# Surrogate-model predictions for materials that may not exist (not simulated directly)

At the ML-r2SCAN level, amorphous HfSiO4 with a CoTi metal gate, interfacial oxygen 2 nm⁻² (remark: a learned potential made the glass) shows a work of adhesion Wad for rigid separation of 2.42 J/m^2. At the ML-r2SCAN level, amorphous HfO2 with a PbMg metal gate (remark: a learned potential made the glass) shows a work of adhesion Wad for rigid separation of 1.64 J/m^2. According to ML-r2SCAN, AlAu on amorphous Al2O3 (remark: a learned potential made the glass) has a work of adhesion Wad for rigid separation of 1.61 J/m^2. At the ML-r2SCAN level, amorphous ZrO2 with a Ca3Zn metal gate (remark: a learned potential made the glass) shows a work of adhesion Wad for rigid separation of 3.35 J/m^2. At the ML-r2SCAN level, amorphous ZrO2 with a crystalline Ru3MoN4 metal gate, interfacial oxygen 4.5 nm⁻² (remark: a learned potential made the glass) shows a work of adhesion Wad for rigid separation of 3.33 J/m^2. According to ML-r2SCAN, amorphous ZrO2 with a crystalline Sc metal gate (remark: a learned potential made the glass) has a work of adhesion Wad for rigid separation of 5.22 J/m^2. At the ML-r2SCAN level, amorphous SiO2 with a Ba3Pt metal gate (remark: a learned potential made the glass) shows a work of adhesion Wad for rigid separation of 2.36 J/m^2. At the ML-r2SCAN level, amorphous HfO2 with a Co3Hf metal gate (remark: a learned potential made the glass) shows a work of adhesion Wad for rigid separation of 3.04 J/m^2. At the ML-r2SCAN level, amorphous Al2O3 with a SiPt metal gate, interfacial oxygen 7 nm⁻² (remark: a learned potential made the glass) shows a work of adhesion Wad for rigid separation of 2.79 J/m^2. At the ML-r2SCAN level, amorphous ZrO2 with a largely disordered BeRu metal gate, interfacial oxygen 2 nm⁻² (remark: a learned potential made the glass) shows a work of adhesion Wad for rigid separation of 3.40 J/m^2. At the ML-r2SCAN level, amorphous ZrO2 with a crystalline Bi3Tc metal gate (remark: a learned potential made the glass) shows a work of adhesion Wad for rigid separation of 0.28 J/m^2. According to ML-r2SCAN, amorphous HfO2 with a La3Cd metal gate (remark: a learned potential made the glass) has a work of adhesion Wad for rigid separation of 2.98 J/m^2. According to ML-r2SCAN, amorphous Al2O3 with a crystalline HfRu metal gate (remark: a learned potential made the glass) has a work of adhesion Wad for rigid separation of 3.48 J/m^2. According to ML-r2SCAN, amorphous Al2O3 with an Al3Co metal gate, interfacial oxygen 4.5 nm⁻² (remark: a learned potential made the glass) has a work of adhesion Wad for rigid separation of 2.52 J/m^2. According to ML-r2SCAN, amorphous SiO2 with an In3Ru metal gate (remark: a learned potential made the glass) has a work of adhesion Wad for rigid separation of 0.06 J/m^2. At the ML-r2SCAN level, amorphous ZrO2 with an Ir3Sb metal gate (remark: a learned potential made the glass) shows a work of adhesion Wad for rigid separation of 0.63 J/m^2.